Surrogate-model predictions

* monoclinic HfO2 [P21/c], K on Hf's site next to interstitial Cu: ML-estimated HSE06 (remark: shallow levels aren't counted) transition level above valence band (+3/+2) 0.34 eV